## triclinic Al7Si16AsO48 [P1, no. 1]
ML-HSE06 results
estimated electronic band gap Eg with SOC included: 5.42 eV

## rhombohedral CaBiTi(PO4)3 [R3c, no. 161]
ML-r²SCAN+U and HSE06 results
lattice contribution to the static dielectric constant: 13.5

## trigonal SrSc3Cu4 [P3m1, no. 156]
ML-r²SCAN+rVV10 results
elastic stiffness C11: 113 GPa

## monoclinic LuTa2C3 [C2/m, no. 12]
ML-r2SCAN results
universal elastic anisotropy index: 0.043

## orthorhombic Ti3MoZn [Cmcm, no. 63]
ML-r2SCAN results
ε2 at 1.5 eV excluding the intraband (Drude) term: 34.6

## trigonal YBiTeO6 [P-31c, no. 163]
ML-r²SCAN shifted to the HSE06 gap results
index of refraction at 589 nm for light polarized perpendicular to the c-axis: 2.17

## rock-salt TbTe(100)/cubic PrB6(111) junction
ML-r²SCAN+rVV10 results
work function of TbTe minus that of PrB6: -0.76 eV

## orthorhombic Na6Er3V6S14 [Cmm2, no. 35]
ML-r2SCAN results
mean atomic volume: 19.1 A^3/atom

## monoclinic Ca3Ga3Si [C2/m, no. 12]
ML-r2SCAN results
reflectance R(λ_dip): 45.4 %

## monoclinic TiSbO2 [C2/m, no. 12]
ML-r²SCAN+U results
figure of merit ρλ along the optimal transport axis: 9.7 ×10⁻¹⁶ Ω m²

## monoclinic Ca2KSbP [P2, no. 3]
ML-r²SCAN+rVV10 results
daylight transmittance of a 10 nm film: 69.9 %

## tetragonal Mo2Rh5WB2 [P4/mbm, no. 127]
ML-r2SCAN results
volume-normalised absorption cross-section of a small spherical particle in water over 400–700 nm: 9.3 μm²/μm³

## cubic VHgRuGa [F-43m, no. 216]
ML-r2SCAN results
Poisson's ratio σ: 0.409

## orthorhombic AuFe2As12 [Pbcn, no. 60]
ML-r2SCAN results
average sound velocity: 3.43 km s⁻¹

## monoclinic SrAgCoO3 [P21/m, no. 11]
ML-r²SCAN and r²SCAN+rVV10 results
double refraction: 0.278

## trigonal LaMgIO6 [P312, no. 149]
ML-r2SCAN results
formation enthalpy with spin-orbit coupling: -2.01 eV per atom